Estimates, from a fitted model

# ML-estimated volume per atom [Å³]; ML-estimated bulk modulus [GPa]; ML-estimated maximum zone-centre phonon frequency [cm⁻¹]
Bi₇SBrO₁₂: 16.81 51 857
Eu₁₂Nd: 46.5 13 109
Rb₀.₉₅K₀.₀₅O₂: 21.1 21 1165
FeMn: 11.99 140 255
BO₂Br₆: 27.6 9 1116
FeNaP₂HClO₇: 12.75 52 1822
W₂NiYS₈: 19.44 56 447
ZrCuH₈C₂HgCl₆: 16.25 14 2516
CeK₃As₂S₈: 27.6 20 465
KAuTe2O8: 14.60 54 811
Pt₂KSe₄: 24.5 33 243
NaCs2BP2O8: 15.37 40 1314
Al₂HgCl₈: 28.7 10 534
Sm6Eu3As2P2O22: 13.26 130 926
Pt₃Pd₂GaV₃: 14.47 210 271
NbCe₃O₆F₃: 13.58 130 706